# Approximate values from a learned model for real and hypothetical materials (not simulated directly)

We ran ML-r2SCAN on RbK₅F₆ in C2/m and found that its hole mass is 8.8 m_e.
We ran ML-HSE06 + spin-orbit coupling on an AlAs₀.₃₁₂₅Sb₀.₆₈₇₅/Zn₀.₇₅Cd₀.₂₅Te heterostructure, strained to In₀.₀₄₅Ga₀.₉₅₅As (110) (remark: this method failed a lab check) and found that its hole barrier from the first layer into the second is 0.13 eV.
When a Si₀.₉₆₈₇₅Ge₀.₀₃₁₂₅/Si₀.₇₅Ge₀.₂₁₈₇₅Sn₀.₀₃₁₂₅ heterostructure, strained to Ge₀.₉Si₀.₁ (001) is calculated with ML-HSE06 + spin-orbit coupling (remark: this method failed a lab check), the electron barrier from the first layer into the second is 0.22 eV.
We ran ML-r2SCAN on the (001) surface of In3AlP4 in I-42m and found that its surface energy is 1.04 J/m².
When an Al₀.₂₅Ga₀.₇₅P/MgS heterostructure, strained to GaAs (110) is calculated with ML-HSE06 + spin-orbit coupling (remark: this method failed a lab check), the hole barrier from the first layer into the second is 2.23 eV.
When a (001)-oriented In₃W₄N₆ surface in C2/m is calculated with ML-r2SCAN, the adsorption energy of H by r2SCAN is 0.01 eV.
When HfSiO₄(101) grown on CaMg₂As₂(0001) is calculated with ML-r2SCAN+rVV10 (remark: this method failed a lab check), the work of separation is 1.52 J/m².
We ran an ML model of a dielectric-dependent hybrid + spin-orbit coupling on a LaAlO₃/BaTiO₃ heterostructure, strained to NdGaO₃ (001) (remark: this method failed a lab check) and found that its electron barrier from the first layer into the second is -2.05 eV.